According to ML-DD-RSH-CAM with spin-orbit coupling, tetragonal Ra₂Gd₂Y₃Cu₂BS₁₂ in P4̄2₁m has a predicted E_gap of 2.6 eV. According to ML-DD-RSH-CAM with spin-orbit coupling, orthorhombic Tb₃FeBrO₅F in Pbcm (remark: 4f levels left out) has a predicted E_gap of 4.6 eV.